GaSb/In0.875Al0.125As0.75P0.25 heterojunction, (110) orientation, at the in-plane lattice constant of In0.75Ga0.25As by ML-HSE06 + spin-orbit coupling (remark: this method failed a lab check) -> valence band offset E_v(GaSb) − E_v(In0.875Al0.125As0.75P0.25) 0.91 eV
In0.5Ga0.5As0.9375Sb0.0625/In0.0625Al0.5Ga0.4375As heterojunction, (001) orientation, at the in-plane lattice constant of GaAs by ML-HSE06 + spin-orbit coupling (remark: this method failed a lab check) -> valence band offset E_v(In0.5Ga0.5As0.9375Sb0.0625) − E_v(In0.0625Al0.5Ga0.4375As) 0.55 eV
In0.8125Ga0.1875As0.4375P0.5625/AlSb heterojunction, (110) orientation, at the in-plane lattice constant of InP by ML-HSE06 + spin-orbit coupling (remark: this method failed a lab check) -> valence band offset E_v(In0.8125Ga0.1875As0.4375P0.5625) − E_v(AlSb) -0.71 eV
In0.9375Ga0.0625As/In0.6875Ga0.3125As0.6875P0.3125 on InAs(001) by ML-HSE06 + spin-orbit coupling (remark: this method failed a lab check) -> valence band offset E_v(In0.9375Ga0.0625As) − E_v(In0.6875Ga0.3125As0.6875P0.3125) -0.04 eV
GaAs/Ge0.625Si0.375 heterojunction, (001) orientation, at the in-plane lattice constant of GaAs by ML-HSE06 + spin-orbit coupling (remark: this method failed a lab check) -> valence band offset E_v(GaAs) − E_v(Si0.375Ge0.625) -0.29 eV
AlP0.375As0.625/Ga0.4375Al0.5625As heterojunction, (001) orientation, at the in-plane lattice constant of GaAs by ML-HSE06 + spin-orbit coupling (remark: this method failed a lab check) -> valence band offset E_v(AlAs0.625P0.375) − E_v(Al0.5625Ga0.4375As) -0.39 eV
Ga0.25In0.75P/Al0.125In0.875As heterojunction, (001) orientation, at the in-plane lattice constant of In0.625Al0.375As by ML-HSE06 + spin-orbit coupling (remark: this method failed a lab check) -> valence band offset E_v(In0.75Ga0.25P) − E_v(In0.875Al0.125As) -0.31 eV
Ge0.21875Si0.78125/Ge0.625Si0.375 heterojunction, (001) orientation, at the in-plane lattice constant of Si0.5Ge0.5 by ML-HSE06 + spin-orbit coupling (remark: this method failed a lab check) -> valence band offset E_v(Si0.78125Ge0.21875) − E_v(Si0.375Ge0.625) -0.29 eV
Ga0.75In0.25P/Al0.0625Ga0.9375P0.9375Sb0.0625 heterojunction, (001) orientation, at the in-plane lattice constant of GaAs by ML-HSE06 + spin-orbit coupling (remark: this method failed a lab check) -> valence band offset E_v(In0.25Ga0.75P) − E_v(Al0.0625Ga0.9375P0.9375Sb0.0625) -0.20 eV
GaP0.5Sb0.5/AlAs on GaAs(001) by ML-HSE06 + spin-orbit coupling (remark: this method failed a lab check) -> valence band offset E_v(GaP0.5Sb0.5) − E_v(AlAs) 1.02 eV
Ga0.3125In0.6875As/Al0.8125In0.1875Sb heterojunction, (001) orientation, at the in-plane lattice constant of GaSb by ML-HSE06 + spin-orbit coupling (remark: this method failed a lab check) -> valence band offset E_v(In0.6875Ga0.3125As) − E_v(In0.1875Al0.8125Sb) -0.23 eV
Ga0.1875Al0.8125P/AlP0.5As0.5 heterojunction, (001) orientation, at the in-plane lattice constant of GaAs by ML-HSE06 + spin-orbit coupling (remark: this method failed a lab check) -> valence band offset E_v(Al0.8125Ga0.1875P) − E_v(AlAs0.5P0.5) -0.06 eV